| Crystal | Space group | Case | Method | Remark | Trap level Et − Ev (+/0) [eV] |
|---|---|---|---|---|---|
| tetragonal Cd₃HgTe₄ | P-4m2, tetragonal | indium-for-cadmium substitution (In_Cd) | ML-HSE06 | further charges may be stable | 1.1 |
| hexagonal Ge (germanium) | P6₃/mmc, hexagonal | interstitial copper atom (Cuᵢ) | ML-r²SCAN with HSE06 band edges | further charges may be stable | 0.5 |